monoclinic Ca2 Nb1 O6 Y1 (P2₁/c); ML-r2SCAN; vibrational free energy (298 K) 31 meV/atom
tetragonal Fe4 In1 Mn2 N2 (P4̄m2); ML-r2SCAN; cohesive energy 4.26 eV/atom